Surrogate-model predictions for known or invented materials (not calculations):

## Ag(Pb) alloy at 900 K
ML-DFT (r2SCAN) results
free energy of grain boundary segregation: -0.3 eV

## Ir in Ru at 400 K
ML-DFT (r2SCAN) results
free energy of grain boundary segregation: -0.2 eV

## Ni(P) alloy at 400 K
ML-DFT (r2SCAN) results
free energy of grain boundary segregation: -1.1 eV

## Pd(Ge) alloy at 600 K
ML-DFT (r2SCAN) results
free energy of grain boundary segregation: -0.6 eV

## Ir(O) alloy at 600 K
ML-DFT (r2SCAN) results
free energy of grain boundary segregation: -1.4 eV

## Al(Ga) alloy at 550 K
ML-DFT (r2SCAN) results
free energy of grain boundary segregation: -0.2 eV

## Sn in W at 700 K
ML-DFT (r2SCAN) results
free energy of grain boundary segregation: -1.5 eV

## Pt(Re) alloy at 650 K
ML-DFT (r2SCAN) results
free energy of grain boundary segregation: 0.0 eV

## F in Cu at 850 K
ML-DFT (r2SCAN) results
free energy of grain boundary segregation: -0.9 eV

## Cu(Tl) alloy at 700 K
ML-DFT (r2SCAN) results
free energy of grain boundary segregation: -0.7 eV

## Mo(C) alloy at 600 K
ML-DFT (r2SCAN) results
free energy of grain boundary segregation: -2.3 eV

## Co(V) alloy at 400 K
ML-DFT (r2SCAN) results
free energy of grain boundary segregation: -0.2 eV

## Ru(N) alloy at 650 K
ML-DFT (r2SCAN) results
free energy of grain boundary segregation: -1.1 eV

## Cr in Ni at 750 K
ML-DFT (r2SCAN) results
free energy of grain boundary segregation: -0.2 eV

## Al(Ta) alloy at 700 K
ML-DFT (r2SCAN) results
free energy of grain boundary segregation: -0.3 eV

## Ta(Hg) alloy at 400 K
ML-DFT (r2SCAN) results
free energy of grain boundary segregation: -0.5 eV

## Cu(Mg) alloy at 700 K
ML-DFT (r2SCAN) results
free energy of grain boundary segregation: -0.5 eV

## C in Al at 800 K
ML-DFT (r2SCAN) results
free energy of grain boundary segregation: -0.5 eV

## Sc solute in hcp Co at 800 K
ML-DFT (r2SCAN) results
free energy of grain boundary segregation: -0.7 eV

## Cu(Cd) alloy at 650 K
ML-DFT (r2SCAN) results
free energy of grain boundary segregation: -0.5 eV

## N solute in hcp Co at 500 K
ML-DFT (r2SCAN) results
free energy of grain boundary segregation: -0.5 eV

## Co in Mo at 450 K
ML-DFT (r2SCAN) results
free energy of grain boundary segregation: -1.1 eV

## Cu(Se) alloy at 750 K
ML-DFT (r2SCAN) results
free energy of grain boundary segregation: -0.8 eV

## F in Ti at 650 K
ML-DFT (r2SCAN) results
free energy of grain boundary segregation: -0.2 eV

## Ag(Se) alloy at 700 K
ML-DFT (r2SCAN) results
free energy of grain boundary segregation: -0.3 eV

## Pt(La) alloy at 650 K
ML-DFT (r2SCAN) results
free energy of grain boundary segregation: -1.4 eV

## Ta(In) alloy at 650 K
ML-DFT (r2SCAN) results
free energy of grain boundary segregation: -0.4 eV

## Ba in Au at 650 K
ML-DFT (r2SCAN) results
free energy of grain boundary segregation: -1.6 eV

## Rh(O) alloy at 650 K
ML-DFT (r2SCAN) results
free energy of grain boundary segregation: -1.2 eV

## Pt(F) alloy at 450 K
ML-DFT (r2SCAN) results
free energy of grain boundary segregation: -0.7 eV

## Ag(K) alloy at 450 K
ML-DFT (r2SCAN) results
free energy of grain boundary segregation: -0.9 eV